Machine-learning estimates for materials that may not exist (not first-principles results)

amorphous Ge22Sb16S62; ML-r²SCAN+rVV10 (remark: a learned potential made the glass); ΔE<sub>form</sub> -0.2 eV per atom
TaWAl<sub>3</sub>Si(1 1 0) surface [#20]; ML-RPBE; DFT-RPBE adsorption energy E<sub>ads</sub> of N -1.2 eV
VZn<sub>3</sub>/GaAs(001); ML-r²SCAN; energy per unit interface area 0.9 J/m2
MnIr(110)/Ge<sub>4</sub>As<sub>2</sub>Te<sub>7</sub>(0001) interface; ML-r²SCAN+rVV10 with HSE06 band edges (remark: this method failed a lab check); electron barrier height 0.1 eV
interface of In<sub>0.625</sub>Al<sub>0.375</sub>As<sub>0.75</sub>Sb<sub>0.25</sub> with InP, coherently strained to (001)-oriented In<sub>0.125</sub>Al<sub>0.875</sub>Sb; ML-HSE06 + SOC (remark: this method failed a lab check); band offset VBM(In<sub>0.625</sub>Al<sub>0.375</sub>As<sub>0.75</sub>Sb<sub>0.25</sub>) − VBM(InP) 0.3 eV
interface of Ge with Al<sub>0.625</sub>In<sub>0.375</sub>P, coherently strained to (001)-oriented GaAs; ML-HSE06 + SOC (remark: this method failed a lab check); band offset VBM(Ge) − VBM(In<sub>0.375</sub>Al<sub>0.625</sub>P) 1.4 eV
TmBrCl(0 1 0) surface [#42]; ML-r²SCAN (remark: 4f levels left out); ionization energy 4.1 eV
Ca2Zr3O8 [R-3m]; ML-r²SCAN; hole effective mass 2.6 m_e